Estimates, from a fitted model

Columns: ML-estimated volume per atom [Å³ per atom]; ML-estimated formation enthalpy [eV/atom]; ML-estimated highest phonon frequency [cm⁻¹]; ML-estimated Debye temperature [K]
Na2 Sr1 Te9 Ti3, 29.5, -0.94, 265, 165
R-3m CsNaS2, 31.5, -1.11, 435, 189
Rh4Si5, 13.88, -0.68, 427, 459
tetragonal Ge2 Mn1 O1 Se6 Sr2 (P-42_1m), 26.2, -1.30, 528, 209
H1 Rh1 Zr1, 12.34, -0.69, 853, 305
As3 H2 Se1 Tl1, 21.8, -0.02, 1476, 147
Cl1 In3, 27.1, -0.47, 152, 148
Cd1 H7 I2 N1 O1 Pd6, 14.04, -0.33, 1906, 199
Ge2 O1 Ti4, 14.22, -1.30, 506, 435
Pd20 Pr3 Si6, 15.84, -0.78, 345, 274
Kr0.47Yb0.53, 32.3, -0.89, 133, 135
La2 Nb1 O7 Y1, 14.32, -3.63, 832, 438
Ga2 Na2 O6 Ru2 Se1, 14.02, -1.58, 719, 336
C6 Cl2 Co1 F4 N2, 16.29, -0.55, 2075, 201
C0.9Si0.1, 6.64, 0.07, 1312, 1760
Tb3BiO6, 15.14, -3.16, 629, 338